None of the values below was calculated or measured; each is a machine-learned estimate of what the named method would yield. Some random noise has been added.

With exchange and correlation described by ML-DFT-HSE06, the cumulative binding energy for a cluster of one Te and three Ga substituted next to a vacancy in diamond-cubic Ge (remark: all defects neutral) is about 4.1 eV.
The predicted segregation energy (minimum dopant energy over interface sites minus its energy within the semiconductor) for one Te atom in place of a host Si atom at the interface of SiGe (110) with an overlayer of pentavanadium trisilicide (relaxed from COD 1539602) (remark: an idealized interface), using ML-DFT-r2SCAN, is -2.3 eV.
The binding energy Eb (neutral defects, positive = bound) that ML-DFT-HSE06 assigns to As on Se's site next to Be on W's site in 2H-WSe2 (P63/mmc) is 0.55 eV.
The value we adopt for the ML-DFT-HSE06 binding energy of the complex (energy released on pairing) for neutral pair from neutral constituents of the tungsten-scandium pair (Wᵢ–Scᵢ) in ceria (cerium(IV) oxide) (Fm-3m) is 0.2 eV.
Property: interfacial work of separation; system: the bismuth (0001)/Al-terminated vanadium aluminum carbide (0001) (211 MAX structure) stack with 7.8 F atoms per square nanometre between the layers (remark: not checked against measurements); ML-DFT-r2SCAN value: 0.19 J/m^2.
When a vacancy decorated with two N and two Si on adjacent substitutional sites in diamond-cubic Ge (Fd-3m) is treated with ML-DFT-HSE06, the total complex binding energy (summed formation energies of the neutral constituents minus that of the neutral cluster) is about 3.71 eV.
Modelling indium (101) on molybdenum mononitride (0001) (δ-MoN structure) with 7.0e14 C atoms per square centimetre where the two meet (remark: not checked against measurements) with ML-DFT-r2SCAN, one finds that the relaxed work of separation (impurity left on the energetically preferred surface) is 0.8 J/m^2.
Modelling a pair made of a H interstitial and Sb on a lattice site in α-Ge with ML-DFT-HSE06, one finds that the association energy (neutral pair from neutral constituents, positive if bound) is about 0.2 eV.
For a nearest-neighbor H<sub>i</sub>–Na<sub>i</sub> pair in gallium mononitride, the ML-DFT-HSE06 E<sub>b</sub> (neutral defects, positive means attraction) is about 1.11 eV.
Evaluating the association energy (energy released on pairing, with all species neutral) for substitutional Au on the W site as a nearest neighbour of Fe at a site normally held by W in ML tungsten disulfide with ML-DFT-HSE06 gives 1.6 eV.
Density functional theory with ML-DFT-r2SCAN puts the segregation energy (energy change on moving the dopant from inside the semiconductor to its most stable interface site) for Zr at an interstitial site at the interface between YPt₃ and germanium (001) (remark: an idealized interface) at -1.81 eV.
The impurity-modified work of separation for the interface between molybdenum (110) and lanthanum oxide (0001) (A-type sesquioxide structure) containing O at a coverage of 0.93 ML (remark: not checked against measurements), according to ML-DFT-r2SCAN, is 0.92 J/m^2.
The predicted interfacial dopant segregation energy for a single Zr interstitial at the LaIr₅ (relaxed from COD 1523280)/silicon (111) interface (remark: an idealized interface), using ML-DFT-r2SCAN, is -2.1 eV.
If ML-DFT-r2SCAN is used for the Y₂Au (relaxed from COD 2018284)/germanium (001) heterointerface hosting one N atom in an interstitial position (remark: an idealized interface), the resulting interfacial segregation energy is -4.52 eV.
